{"formula": "DyBiO3", "sg": "#2", "xc": "ML-r2SCAN meta-GGA", "conduction-band effective mass [m0]": 0.85}
{"formula": "Ti with Sr in solid solution (600 K)", "xc": "ML-r2SCAN meta-GGA", "ΔG_seg at grain boundaries [eV]": -0.49}
{"formula": "(111) CuAuGeSe3 surface", "sg": "#14", "xc": "ML-r2SCAN meta-GGA", "ionization energy [eV]": 5.40}
{"formula": "a-HfO2 covered by Ba3Ni", "xc": "ML-r2SCAN meta-GGA", "remark": "a learned potential made the glass; this method failed a lab check", "eWF [eV]": 3.24}
{"formula": "glassy Hf–Zr–Al–O (17 at.% Hf, 9 at.% Zr, 8.7 at.% Al and 65.2 at.% O)", "xc": "ML-r2SCAN+rVV10", "remark": "a learned potential made the glass", "Young's modulus [GPa]": 149}
{"formula": "(100) AlScO3 surface", "sg": "#62", "case": "from the bulk band edges", "xc": "ML-HSE06 hybrid DFT", "ionization energy [eV]": 7.92}
{"formula": "(110) CaNi2Rh surface", "sg": "#63", "xc": "ML-r2SCAN meta-GGA", "surface formation energy [J/m²]": 1.42}
{"formula": "amorphous Mg46La32Sb18Ti4 oxynitride with 28% N", "xc": "an ML model of a learned potential", "density [g/cm³]": 4.78}